compound; method; remark; result
crystalline AlLu on amorphous Al2O3; ML-r²SCAN; "a learned potential made the glass; this method failed a lab check"; effective metal work function 3.38 eV
a-Hf0.91Nb0.09O2.04; ML-r2SCAN+rVV10; a learned potential made the glass; Young's modulus E 146 GPa